Estimated by a model fitted to DFT

compound & theory & remark & ideal work of separation (W$_{sep}$) [J m⁻²] \\
\hline
Pm-3m RbCaF3(100) on Pnnm PtO2(110) & ML-predicted r2SCAN+rVV10 & - & 1.47 \\
cubic TiTc(100)/cubic TbHg(111) interface & ML-predicted r2SCAN+rVV10 & - & 3.44 \\
tetragonal NbAs(101)/cubic ThO$_{2}$(111) interface & ML-predicted r2SCAN+rVV10 & this method failed a lab check: work of separation & 1 \\
cubic Na(110)/rhombohedral CuRhO$_{2}$(01-12) interface & ML-predicted r2SCAN+rVV10 & this method failed a lab check: work of separation & 1.35 \\
hexagonal Ru(10-10)/rhombohedral Sr$_{2}$NI(11-20) interface & ML-predicted r2SCAN+rVV10 & this method failed a lab check: work of separation & 1.67 \\
rhombohedral KPrS$_{2}$(10-14)/orthorhombic Ba$_{2}$In$_{2}$O$_{5}$(100) interface & ML-predicted r2SCAN+rVV10 & - & 1.08 \\
Fd-3m Bi2Sn2O7(110) on Fm-3m Rb2TeCl6(100) & ML-predicted r2SCAN+rVV10 & - & 0.21 \\
hexagonal Ti$_{2}$GaN(0001)/cubic ErMg(110) interface & ML-predicted r2SCAN+rVV10 & - & 3.11 \\